Compound & Symmetry & Case & Method & Remark & E(+/0) - E$_{VBM}$ [eV] \\
\hline
monoclinic LaTaO$_4$ & P2/c, no. 13 & Ta$_\text{La}$ & ML-r²SCAN with HSE06 band edges & further charges may be stable & 4.71 \\
monoclinic Y$_2$(HPO$_3$)$_3$·H$_2$O & P2$_1$/c, no. 14 & Y$_\text{i}$ & ML-r²SCAN with HSE06 band edges & further charges may be stable & 5.39 \\